Calculated results with some random noise added

formula & symmetry & case & method & result \\
\hline
monoclinic Ga2O3 & - & Mg_Ga-V_O complex & approximate HSE06 & binding energy of the +1 complex 0.52 eV \\
zinc-blende GaAs & F-43m & Cu_Ga-Se_As complex & approximate HSE06 & equilibrium binding energy at mid-gap 0.81 eV \\